## orthorhombic SrNiIn₄ [No. 63]
ML-r²SCAN results
intrinsic resistivity at 300 K: 17 μΩ-cm